{"formula": "tetragonal V3B2(100)/hexagonal BN(0001) interface", "xc": "ML-r²SCAN+rVV10", "remark": "this method failed a lab check", "work of separation [J m-2]": 0.89}